Machine-learning estimates, not calculations

Calculations on the C(Hf)–Sn(Hf) center in monoclinic HfO2 with ML-predicted HSE yield a binding energy of the complex for C(Hf)[+1] + Sn(Hf)[0] ⇌ (C(Hf)-Sn(Hf))[+1] (positive if bound) of 0.46 eV.
Calculations on Be on Al's site next to La on Al's site in alpha-Al2O3 (R-3c) with surrogate HSE yield a binding energy of the complex for Be(Al)[+1] + La(Al)[+1] ⇌ (Be(Al)-La(Al))[+2] (positive if bound) of 1.05 eV.